Surrogate-model predictions

At the ML-estimated r2SCAN+rVV10 level, tetragonal Ti2N(111) deposited on orthorhombic YGe(010) shows an ideal work of separation of 3 J/m².

According to ML-estimated r2SCAN+rVV10, I41/a AgTcO4(101) on C2/c BiVO4(11-1) has an ideal work of separation of 1 J/m².

At the ML-estimated r2SCAN+rVV10 level, TiAl(101) on top of spinel-type ZnGa2O4(001) (remark: this method failed a lab check: a work of adhesion's change between two substrates) shows an ideal work of separation of 1.7 J/m².

According to ML-estimated r2SCAN+rVV10, P42/mnm CrO2(100) on P-3m1 HfS2(0001) (remark: this method failed a lab check: work of separation) has an ideal work of separation of 0.4 J/m².

According to ML-estimated r2SCAN+rVV10, cubic TbAs(100) deposited on cubic Cu(110) has an ideal work of separation of 1.9 J/m².

According to ML-estimated r2SCAN+rVV10, Fm-3m Co2MnAl(100) on Pm-3m CuAu3(100) has an ideal work of separation of 4 J/m².

At the ML-estimated r2SCAN+rVV10 level, Cu(111) on top of Sn-terminated 211 MAX-type Ti2SnC(0001) (remark: this method has passed no lab check, and failed one on pairs that react) shows an ideal work of separation of 2.4 J/m².

According to ML-estimated r2SCAN+rVV10, P63/mmc Ti3AlC2(0001) on P21/c MoO2(10-1) has an ideal work of separation of 4.4 J/m².